Estimated by a model fitted to DFT

{"formula": "4H-SiC", "sg": "P6_3mc", "case": "defect pair of a N atom occupying a C lattice site and an Ag atom occupying a Si lattice site (NC–AgSi)", "xc": "ML-estimated HSE", "remark": "shallow levels aren't counted", "transition level ε(−1/0) measured from the VBM [eV]": 1.14}